Estimated by a model fitted to DFT

Ag(110) (Fm-3m) grown on ZrSiSe(001) (P4/nmm) was studied in ML-estimated r2SCAN+rVV10, where its work of separation equals 0.8 J/m².

Within ML-estimated r2SCAN+rVV10, CoSi(100) (P213) grown on TiRu(110) (Pm-3m) is found to have a work of separation of 4.5 J/m².

NiMnSb(111) (F-43m) grown on Nb2GaC(0001) (P63/mmc) was studied in ML-estimated r2SCAN+rVV10, where its work of separation equals 3.7 J/m².

Within ML-estimated r2SCAN+rVV10, PrMg(100) (Pm-3m) grown on ScNi2(100) (Fd-3m) is found to have a work of separation of 2.8 J/m².

Within ML-estimated r2SCAN+rVV10, MgMoO4(110) (C2/m) grown on CuInSe2(110) (I-42d) is found to have a work of separation of 0.4 J/m².

Within ML-estimated r2SCAN+rVV10, Ta3B2(110) (P4/mbm) grown on PdSi(101) (Pnma) is found to have a work of separation of 4.4 J/m².

Within ML-estimated r2SCAN+rVV10, RuAl(100) (Pm-3m) grown on Pt2B(10-10) (P63/mmc) is found to have a work of separation of 5 J/m².

Pt2Si(112) (I4/mmm) grown on Sr2Nb2O7(010) (Cmc21) was studied in ML-estimated r2SCAN+rVV10 (remark: this method failed a lab check: work of separation), where its work of separation equals 0.7 J/m².

Pm-3m Ti3InN(100) on P4/mmm SrNb4O6(001) was studied in ML-estimated r2SCAN+rVV10, where its work of separation equals 3.3 J/m².